Surrogate-model predictions for real and hypothetical materials (not first-principles results):

* RaInAuO$_{4}$ (space group Cmc2$_{1}$): ML-r²SCANh (remark: without LO-TO splitting) highest zone-center phonon frequency 650 cm-1
* AgIrF$_{5}$ (space group C2/c): ML-r2SCAN meta-GGA (remark: without LO-TO splitting) highest zone-center phonon frequency 611 cm-1
* Sr$_{6}$P$_{3}$N (space group R$\bar{3}$): ML-r²SCAN+rVV10 (remark: without LO-TO splitting) highest zone-center phonon frequency 347 cm-1
* Y(IO3)3 (space group R-3): ML-r²SCAN+rVV10 (remark: without LO-TO splitting) highest zone-center phonon frequency 849 cm-1
* Ag$_{2}$CoF$_{5}$ (space group Cmcm): ML-r2SCAN meta-GGA (remark: without LO-TO splitting) highest zone-center phonon frequency 523 cm-1
* magnesium tetraborate (space group Ama2): ML-r²SCANh (remark: without LO-TO splitting) highest zone-center phonon frequency 1253 cm-1
* Sr$_{2}$WO$_{5}$ (space group C2): ML-r2SCAN meta-GGA (remark: without LO-TO splitting) highest zone-center phonon frequency 872 cm-1
* Pu$_{5}$Sc$_{6}$Mn$_{6}$Si$_{3}$N$_{2}$ (space group Fd$\bar{3}$m): ML-r2SCAN meta-GGA (remark: without LO-TO splitting) highest zone-center phonon frequency 449 cm-1
* RhHg3 (space group Cmmm): ML-r2SCAN meta-GGA (remark: without LO-TO splitting) highest zone-center phonon frequency 185 cm-1
* ZnAl$_{3}$P$_{3}$S (space group Pmn2$_{1}$): ML-HSEsol (remark: without LO-TO splitting) highest zone-center phonon frequency 481 cm-1
* Ca$_{3}$VO$_{4}$(AsO$_{4}$) (space group P$\bar{1}$): ML-r²SCAN+U (remark: without LO-TO splitting) highest zone-center phonon frequency 935 cm-1
* Ti$_{8}$O$_{2}$N$_{3}$ (space group R$\bar{3}$m): ML-r2SCAN meta-GGA (remark: without LO-TO splitting) highest zone-center phonon frequency 619 cm-1
* Mg$_{6}$In$_{5}$Cu$_{3}$TeSe$_{14}$ (space group I4$_{1}$/amd): ML-r2SCAN meta-GGA (remark: without LO-TO splitting) highest zone-center phonon frequency 297 cm-1
* Pd$_{5}$CuHg$_{3}$ (space group Cmmm): ML-r2SCAN meta-GGA (remark: without LO-TO splitting) highest zone-center phonon frequency 205 cm-1
* K$_{7}$Rb$_{7}$Nb$_{2}$O$_{12}$ (space group Aem2): ML-r2SCAN meta-GGA (remark: without LO-TO splitting) highest zone-center phonon frequency 730 cm-1
* Mg$_{2}$Ge$_{3}$O$_{8}$ (space group C2/m): ML-r²SCAN+U (remark: without LO-TO splitting) highest zone-center phonon frequency 747 cm-1